All values below are estimates from a machine-learned model of what the named method would give, not calculations or measurements. Some random noise has been added.

ML-predicted DFT (r2SCAN) predicts the separation energy per unit area (after relaxation, impurity kept on the side that minimizes the energy) for NiAl(110) on rhenium diboride-structured ReB2(10-10) with 11.6 F atoms per square nanometre where the two meet (remark: not checked against measurements) to be 0.3 J m-2.
ML-predicted hybrid DFT (HSE06) binding energy (positive if they attract) (between neutral defects) for a complex of sulfur on the oxygen site and interstitial gold (S_O–Auᵢ) in cassiterite (SnO₂): about 1.1 eV.
The best-site segregation energy that ML-predicted DFT (r2SCAN) assigns to Mg at a site normally held by Si at an interface site in the Pd (fcc)/Si(111) stack (remark: an idealized interface) is -3.33 eV.
Note that the ML-predicted hybrid DFT (HSE06) pair binding energy for neutral defects (energy released on pairing) for Br on S's site next to interstitial N in 2H-WS2 (P63/mmc) is 0.10 eV.
The value we adopt for the ML-predicted DFT (r2SCAN) segregation energy per atom (most stable interface position minus a position inside the semiconductor) of an interface between HfSn and Ge(100) containing interstitial Ag (remark: an idealized interface) is -2.2 eV.
Our ML-predicted hybrid DFT (HSE06) estimate of the binding energy of the added interstitial for interstitial Na held at a vacancy decorated with two N on adjacent substitutional sites in Si (remark: all defects neutral) is about 3.75 eV.
The predicted work of separation (relaxed separated slabs minus the joined interface, per unit area, with the impurity on its preferred side) for a layer of Mo(110) on a substrate of zircon-structured ScPO4(100) with Zr impurities at 2.6e14 cm⁻² sandwiched between them (remark: not checked against measurements), using ML-predicted DFT (r2SCAN), is about 0.7 J m-2.
Based on ML-predicted r2SCAN+rVV10, the work of separation (relaxed, with the impurity staying on whichever surface gives the lower energy) for an overlayer of Pb(111) on V-terminated 211 MAX-structured V2AlC(0001) with F at an areal density of 10.7 nm^-2 at the buried interface (remark: this method has passed no lab check, and failed one on pairs that react) is estimated at 0.4 J m-2.
The predicted interfacial dopant segregation energy for the Cl_i defect at the interface that Si(100) forms with CoAl (remark: an idealized interface), using ML-predicted DFT (r2SCAN), is -5.01 eV.
Applied to Tl(0001) in contact with rock salt-structured TiC(001) across an interface containing 0.71 ML of O (remark: not checked against measurements), ML-predicted DFT (r2SCAN) gives the relaxed interfacial work of separation as 0.4 J m-2.
The ML-predicted DFT (r2SCAN) functional places the impurity-modified work of separation for a layer of Cd(0001) on a substrate of lithium niobate-structured LiTaO3(11-20) with 9.8e14 atoms/cm² of Cl sandwiched between them (remark: not checked against measurements) at 0.89 J m-2.
For the complex formed by Cu at an interstitial site and a Ba substitutional in diamond-cubic Ge, ML-predicted hybrid DFT (HSE06) gives the binding energy (positive if they attract) (between neutral defects) as 2.19 eV.
Question: For Ag(111) bonded to TiO2(110) (rutile type) with 9.6 Mg atoms per square nanometre in between (remark: this method failed a lab check: a work of adhesion's change between two substrates), what is the work of separation in ML-predicted r2SCAN+rVV10? Answer: about 2.1 J m-2.
Checked the ML-predicted hybrid DFT (HSE06) binding energy of the complex for neutral pair from neutral constituents (positive = bound) for the Mn_{i}–Au_{i} pair in germanium (Ge) and got 0.69 eV.
